Learned estimates of DFT results (not simulated directly)

Compound; Space group; System; Method; Remark; ε(0/+) − Ev [eV]
hexagonal AsCa; P-62m, No. 189; point defect V_As; ML-hybrid DFT (HSE06); further charges may be stable; 0.31
orthorhombic GeLi4O4; Cmcm, No. 63; point defect V_O; ML-hybrid DFT (HSE06); further charges may be stable; 2.53
triclinic As4Ga2Li3Y; P-1, No. 2; point defect V_As; ML-hybrid DFT (HSE06); further charges may be stable; 0.65
trigonal GaO4P; P3_121, No. 152; point defect N_O; ML-r2SCAN with HSE06 band edges; further charges may be stable; 1.43
orthorhombic As2CaSr2; Ibam, No. 72; point defect V_As; ML-r2SCAN+rVV10 with HSE06 band edges; further charges may be stable; 1.48
orthorhombic O5Y2Zn2; Pbcn, No. 60; point defect Zr_Y; ML-hybrid DFT (HSE06); further charges may be stable; 4.05
monoclinic Dy2O3; C2/m, No. 12; point defect Mg_Dy; ML-r2SCAN with HSE06 band edges; "further charges may be stable; 4f levels left out"; 0.70
rhombohedral O12SrW6; R-3, No. 148; point defect O_i; ML-DD-RSH-CAM; further charges may be stable; 0.99